Machine-learning estimates, not calculations

## monoclinic hafnium oxide (P2<sub>1</sub>/c), tellurium substituting for oxygen adjacent to nitrogen in an interstitial position (Te<sub>O</sub>–N<sub>i</sub>)
ML-estimated HSE06 results
remark: shallow levels aren't counted
(+/−) transition level below the conduction band: 2.85 eV